Estimated by a model fitted to DFT

compound, functional, remark, work of separation [J/m²]
SiTe2 (01-11)/ZrH2 (101), ML-predicted r2SCAN+rVV10, -, 1.5
fcc Co (100)/SrZrN2 (10-14), ML-predicted r2SCAN+rVV10, this method failed a lab check: work of separation, 1.2